TlSb(CO3)(OH) [#176] by ML-r²SCAN+U+rVV10 → ΔH_f -1.25 eV per atom
amorphous Se81Sb15Si4 by ML-r²SCAN+D3 (remark: a learned potential made the glass) → estimated E_g excluding tail states 1.26 eV
NaSc2OsO6 [#14] by ML-r2SCAN → electron effective mass m* 4.8 m0
CuGaSnTe2Se [Cmcm] by ML-r²SCAN+rVV10 → electron effective mass m* 0.29 m0
platinum(001) in contact with lithium oxide (111) by ML-r²SCAN+rVV10 with HSE06 band edges → n-type Schottky barrier height 4.66 eV
Y3In7P6O30 [#11] by ML-r²SCAN+U → electron effective mass m* 0.49 m0
RbFeBr4 [#52] by ML-HSE06 → electronic dielectric constant 3.12
MnBSe2 [#122], (102) face by ML-r2SCAN → E_vac − E_VBM 5.32 eV
In0.625Al0.3125Ga0.0625As0.75P0.25/Al0.5Ga0.5As0.5Sb0.5 on In0.625Al0.375As(001) by ML-HSE06 with spin–orbit coupling (remark: this method failed a lab check) → valence band offset E_v(In0.625Al0.3125Ga0.0625As0.75P0.25) − E_v(Al0.5Ga0.5As0.5Sb0.5) -0.39 eV
AlInN2(110) [wurtzite (10-10)] on a CZTSe(100) substrate by ML-r²SCAN+rVV10 with HSE06 band edges → valence band offset E_v(AlInN2) − E_v(Cu2ZnSnSe4) -1.39 eV
TlAlTe2 [#122], one aluminum and one thallium atom with their lattice sites swapped, charge: 0 by ML-r²SCAN+rVV10 → defect formation energy E_form of a closely spaced antisite pair 1.93 eV
NaMgFeSeO2 [P21/c] by ML-r²SCAN+rVV10 → bulk modulus B 56 GPa